Estimates, from a fitted model

Columns: ML-estimated maximum zone-centre phonon frequency [cm-1]; ML-estimated melting point [K]; ML-estimated atomic volume Ω [Å³/atom]; ML-estimated formation enthalpy [eV/atom]
Cs₀.₀₈Rb₀.₉₂Cl = 132 940 36.4 -2.24
Al0.78Ga0.22As = 378 1683 22.6 -0.56
Mn₄Nb₂S₉ = 398 1445 19.04 -1.07
K₆Mn₄B₂H₃₅ = 2303 595 11.04 -0.14
La₆VO₁₂ = 714 2213 15.94 -3.58
BiAsPdO5 = 867 1225 14.23 -1.26
Cs₂KYCl₆ = 288 1131 34.2 -2.51
CFN = 2383 194 15.10 -0.33